These calculated values have been blurred a little, so none is exact.

In approximate dielectric-dependent hybrid + spin-orbit coupling, the hole barrier from the first layer into the second associated with the junction between BaHf0.5Ti0.5O3 and PbZr0.25Hf0.75O3 on a (001) BaHf0.5Ti0.5O3 substrate is -0.90 eV.
For the conduction offset (film less substrate) of tetragonal AlGaAs2(100) [zincblende (110)] on orthorhombic BaB2Se6(001), approximate r2SCAN+rVV10 with HSE06 band edges yields about -0.66 eV.
Evaluating the metastable transition level above valence band (+3/+2) for the La–N complex (La_Zr–N_O) in HZO (Pc, no. 7, ordered alloy) with approximate HSE06 gives 1.3 eV.
Entry for diffusion of the As_N-Vac_N complex in boron nitride (P63/mmc, no. 194, hexagonal, q = +1): approximate r²SCAN top of the highest hop in which the guest moves = about 3.69 eV.
Density functional theory with approximate r²SCAN puts the migration barrier (in all three dimensions) for diffusion of interstitial F in zirconium dioxide (P42/nmc, no. 137, tetragonal, q = -1) (remark: With this defect the whole of the smaller supercell can distort from the tetragonal structure, and fall in r2SCAN by 0.4 eV) at about 1.43 eV.
Method: approximate r²SCAN; property: lowest energy found relative to the nearest pair (charge -2, 4.35 Å apart); structure: F on O's site next to a vacancy of Al in rhombohedral LaAlO3 (R-3c); value: about 0.95 eV.
In the case of Sc incorporated on Al or Ga sites at the Al0.25Ga0.75N/GaN(0001) heterojunction interface (areal density 0.95 × 10¹⁴ cm⁻²), the shift of the band offsets (Al0.25Ga0.75N less GaN) from approximate r²SCAN is about 0.0 eV.
Turning to Al on Zr's site next to a vacancy of O in HfZrO4 (Pc, an ordered alloy), the approximate r²SCAN binding energy (positive if they attract) (Al_Zr(-1) + v_O(0) → Al_Zr–v_O(-1)) amounts to 0.43 eV.
Modelling diffusion of interstitial In in germania (P42/mnm, no. 136, rutile, q = +3) (remark: In r2SCAN a form with the displaced host atom further from the guest, or the host further rearranged, lies up to 0.5 eV below the lowest compact form) with approximate HSE06, one finds that the migration barrier (along [0 0 1]) is 0.56 eV.
For a system consisting of a Σ11(113) GB in Rh with substitutional Si at the compressed site, the approximate r2SCAN (VASP, on a learned potential's structure, mesh ang: 32) segregation energy per defect is -0.1 eV.
The approximate HSE06 prediction for the metastable transition level below conduction band (-1/-2) of the F–vacancy complex (F_O–Vac_Si) in zircon-type hafnium silicate (remark: F_O–v_Si can rearrange into a lower defect) is 4.5 eV.
Density functional theory with approximate r²SCAN puts the segregation energy (from the interior of GaAs) for In incorporated on Al or Ga sites at the AlAs/GaAs(001) heterojunction interface (areal density 0.78 × 10¹⁴ cm⁻²) at about -0.03 eV.
Approximate HSE06 + spin-orbit coupling | In0.0625Al0.9375N/Al0.0625Ga0.9375N on GaN(0001) (remark: this method failed a lab check: barrier for holes) | hole barrier from the first layer into the second | about -0.62 eV
At the approximate r2SCAN+rVV10 level, the work of separation for the orthorhombic Ni2Si(100)/cubic ScN(100) interface (remark: this method failed a lab check: work of separation) is about 2.77 J/m².
